This document contains no calculations or measurements, only machine-learned estimates of what each named method would give. Some random noise has been added.

The entry for a defect pair of a sodium dopant on a boron site and the sodium interstitial in h-boron nitride records the surrogate HSE06 E_b (isolated defects minus complex) for neutral defects as about 5.9 eV.
The predicted E$_{bind}$ for neutral pair from neutral constituents (> 0 is attractive) for a nickel–nickel defect pair (Ni$_{\mathrm{Sn}}$–Ni$_{\mathrm{i}}$) in rutile tin dioxide (P4$_{2}$/mnm), using surrogate HSE06, is 2.62 eV.
Property: binding energy (positive if they attract) (between neutral defects); system: the Zr-Cr pair (Zr_i–Cr_i) in beta-gallium(III) oxide (C2/m); surrogate HSE06 value: about -0.50 eV.
In this work, the pair binding energy (neutral defects, positive means attraction) for Bi on O's site next to N on O's site in rutile SnO2 (P42/mnm) at the surrogate HSE06 level is 1.63 eV.
For a system consisting of F on As's site next to interstitial N in zinc-blende GaAs (F-43m), the surrogate HSE06 Eb (neutral defects, positive means attraction) is 2.84 eV.
